Surrogate-model predictions

I4/mcm Ni2B(110) on Pm-3m Ni3Ge(110)
functional: surrogate r2SCAN+rVV10
ideal work of separation: 5.31 J/m²

fcc Co(110) grown on NbC(100)
functional: surrogate r2SCAN+rVV10
ideal work of separation: 2.91 J/m²

Ta(110) grown on Ca₃SiO(001)
functional: surrogate r2SCAN+rVV10
remark: this method failed a lab check: work of separation
ideal work of separation: 1.21 J/m²

I41md TaAs(103) on P42/mnm MgTa2O6(100)
functional: surrogate r2SCAN+rVV10
remark: this method failed a lab check: work of separation
ideal work of separation: 0.45 J/m²

Sb(0001) on CdF2(110) (fluorite structure)
functional: surrogate r2SCAN+rVV10
remark: this method failed a lab check: a work of adhesion's change between two substrates
ideal work of separation: 0.54 J/m²

Co(0001)/VSi₂(112̄1) interface
functional: surrogate r2SCAN+rVV10
remark: this method has passed no lab check, and failed one on pairs that react
ideal work of separation: 4.57 J/m²

SrBiO₃(101̄) grown on LaYO₃(100)
functional: surrogate r2SCAN+rVV10
ideal work of separation: 2.03 J/m²

Pb₂OClF(111) grown on Pr₂O₂Te(101)
functional: surrogate r2SCAN+rVV10
ideal work of separation: 1.12 J/m²